Estimates, from a fitted model

# ML-estimated room-temperature thermal conductivity [W/m·K]; ML-estimated rigidity [GPa]; ML-estimated highest phonon frequency [cm⁻¹]; ML-estimated volume per atom [Å³]
MnSi5Br2Cl4O5: 2.34, 10.1, 1034, 22.8
VAg3Se4: 0.75, 9.2, 342, 26.4
KZnBi (P4/nmm, No. 129): 1.75, 14.0, 169, 31.3
ScSb3 (Im-3, No. 204): 16.5, 27.0, 197, 25.6
EuY2S4: 1.64, 34.5, 324, 23.5
ZnGa4Se7 (Pc, No. 7): 2.28, 24.8, 282, 24.0
CsNa3FeP2CO10: 1.38, 26.4, 1477, 13.29
TlMo6S11: 3.73, 34.8, 480, 18.90
NTb0.6Y0.4: 6.7, 121, 468, 14.74
Ca0.97Mg0.03CO3: 2.35, 34.9, 1510, 11.73
Rb3GdCl6: 0.96, 8.3, 250, 34.2
GdFeGe3: 9.8, 52, 298, 17.91
Ga2Se4Sr: 1.43, 20.8, 287, 26.8
LiDyTaF9: 1.36, 24.9, 686, 13.13
Cs2ZrNi2Pt4Se9: 0.91, 14.6, 284, 25.6
RbAgTe: 1.03, 13.7, 132, 33.2
AgBSe2: 1.03, 19.7, 624, 19.10
Br2CdCeCl3: 0.77, 12.2, 261, 28.2
RbAg5Te3: 0.193, 11.2, 165, 26.7
Eu2TeMgO6 (P2_1/c, No. 14): 3.15, 58, 708, 13.00
V3In2Ag9Se15: 0.409, 10.9, 343, 25.0
Cd2SnSe3: 0.71, 20.1, 182, 25.5
Al3B2P5: 33.7, 71, 693, 16.75
SnGa2GeSe6 (R3, No. 146): 0.94, 16.5, 319, 26.2
V15S19: 3.63, 57, 383, 15.85
NaGaS2: 3.50, 14.7, 386, 22.3
Rb2ZnGe3Se8: 0.71, 11.3, 320, 29.2
Zr0.89Ti0.11S3 (P2_1/m, No. 11): 3.92, 26.2, 547, 20.4
TeP1.7V0.3N4O14: 2.25, 10.9, 1695, 14.63
LiY0.6Lu0.4F4: 4.26, 36.3, 486, 11.81
NdSbTi (I4/mmm): 4.41, 36.1, 222, 24.6
CaLa2Mg2: 14.4, 15.5, 200, 33.3